Properties predicted by machine learning for materials that may not exist (not calculations):

crystal, space group, theory, energy harvesting figure of merit in the optimum orientation [GPa]
orthorhombic Cs2Zn3Si3Ag4S12, Fmm2, ML-r²SCAN, 0.59